According to ML-r2SCAN with HSE06's shift, amorphous (La2O3)0.709(SiO2)0.291 (remark: a learned potential made the glass; this method failed a lab check) has an estimated Tauc gap of 5.23 eV.
At the ML-r2SCAN+rVV10 with HSE06 band edges level, Rb2ZnCl4(001)/HgCdO2(100) shows a valence band lineup (Rb2ZnCl4 measured from HgCdO2) of -1.59 eV.
At the ML-DFT-r2SCAN level, La10In3Sn3 in P-62m shows a plasma energy of 1.35 eV.
According to ML-DFT-r2SCAN, the (110) surface plane of Y3SbO7 in P-1, no. 2 has an ionisation energy of 6.22 eV.
According to ML-DFT-r2SCAN, K2Nb3F9 in C2/m, no. 12 has an ion-clamped dielectric constant (r²SCAN) of 2.71.
According to ML-DFT-r2SCAN, BaPr2ZnSe5 in I4/mcm, no. 140 (remark: without LO-TO splitting) has an ω_max(Γ) of 257 cm-1.
At the ML-DFT-r2SCAN level, the (110) surface plane of Ta11Cu4 in P4_2/mnm, no. 136 shows a surface formation energy of 2.66 J m⁻².
According to ML-HSE06 with spin–orbit coupling, the In0.9375Ga0.0625As0.5625P0.4375/AlAs heterojunction, strained to AlP (001) (remark: this method failed a lab check) has a valence band lineup (In0.9375Ga0.0625As0.5625P0.4375 measured from AlAs) of 0.66 eV.